Surrogate-model predictions

Task: estimate the ML-predicted r2SCAN+rVV10 result for MnPS3(001) on MgO2H2(0001).
Answer: separation work 0.26 J/m^2

Task: estimate the ML-predicted r2SCAN+rVV10 result for TiB2(10-11) on Fe3O4(110).
Answer: separation work 3.46 J/m^2

Q: What does ML-predicted r2SCAN+rVV10 give for the interface between Pb(111) and Na2O(111) (remark: this method failed a lab check: a work of adhesion's change between two substrates)?
A: The ideal work of separation (W_sep) is 0.43 J/m^2.

Task: estimate the ML-predicted r2SCAN+rVV10 result for NiSb(10-10) on V3B2(110).
Answer: separation work 2.99 J/m^2

Task: estimate the ML-predicted r2SCAN+rVV10 result for LiO(10-12) on cubic HfO2(111).
Answer: separation work 1.68 J/m^2

Q: What does ML-predicted r2SCAN+rVV10 give for Fddd SrN6(011) on I-42d CuGaSe2(101)?
A: The separation work is 0.4 J/m^2.

Task: estimate the ML-predicted r2SCAN+rVV10 result for YCuS2(001) on AgScSe2(0001).
Answer: separation work 0.79 J/m^2

Task: estimate the ML-predicted r2SCAN+rVV10 result for P-1 Mg2V2O7(010) on P4/mbm RbAlF4(001).
Answer: separation work 0.15 J/m^2

Task: estimate the ML-predicted r2SCAN+rVV10 result for P63/mmc Os(10-10) on Pmc21 InGaN2(010) [wurtzite (10-10)] (remark: this method failed a lab check: work of separation).
Answer: separation work 2.72 J/m^2

Q: What does ML-predicted r2SCAN+rVV10 give for ZnTe(100) on Li3TaO4(001)?
A: The separation work is 0.76 J/m^2.

Task: estimate the ML-predicted r2SCAN+rVV10 result for the interface between Ba(110) and LiYF4(101) (remark: this method failed a lab check: a work of adhesion's change between two substrates).
Answer: ideal work of separation (W_sep) 0.52 J/m^2

Task: estimate the ML-predicted r2SCAN+rVV10 result for Cr3C(011) on AgTcO4(001) (remark: this method failed a lab check: work of separation).
Answer: separation work 3.24 J/m^2

Q: What does ML-predicted r2SCAN+rVV10 give for RuB2(100) on DyH2(110)?
A: The separation work is 2.19 J/m^2.

Task: estimate the ML-predicted r2SCAN+rVV10 result for Bi(0001) on PdS2(001) (remark: this method failed a lab check: work of separation).
Answer: separation work 0.4 J/m^2

Task: estimate the ML-predicted r2SCAN+rVV10 result for MoN(10-10) on Ir(110).
Answer: separation work 4.65 J/m^2

Task: estimate the ML-predicted r2SCAN+rVV10 result for YbHg(110) on Po(100).
Answer: separation work 1.53 J/m^2